Estimated by a model fitted to DFT

When the YAg (100) [Pm-3m]/LaCu2 (10-11) [P6/mmm] interface is calculated with surrogate r2SCAN+rVV10, the separation work is 2.07 J m⁻².
We ran surrogate r2SCAN+rVV10 on the FeNi3 (111) [Pm-3m]/WN (0001) [P-6m2] interface and found that its separation work is 5.54 J m⁻².